Rh$_2$Au$_3$Se$_3$ (rhodium gold selenide) (space group P4$_2$/mnm, no. 136) | ML-DFT (r2SCAN) | hyperbolic spectral bandwidth Δ(ħω): 0.00 eV